Output of a DFT surrogate (not simulated directly)

At the ML-r²SCAN level, WAg on amorphous SiO2 (remark: a learned potential made the glass) shows an unrelaxed W_sep of 0.4 J m⁻².

At the ML-HSE06 level, amorphous gallium-antimony-tellurium-sulfur (6 at.% Ga, 17 at.% Sb, 58 at.% Te and 19 at.% S) (remark: a learned potential made the glass) shows an estimated Eg (without band tails) of 1.3 eV.

According to ML-r²SCAN, amorphous Mg oxynitride with 35% N (remark: a learned potential made the glass) has a per-atom formation energy of -1.9 eV atom⁻¹.

According to ML-r²SCAN, BiMg2O2(PO4) in Cmcm has an average electron effective mass of 0.9 m_e.